Estimates for ideal, clean interfaces

Ta(110) coating on VSi₂(11−21); surrogate r2SCAN+rVV10 (remark: this method has passed no lab check, and failed one on pairs that react); work of separation 4.31 J/m²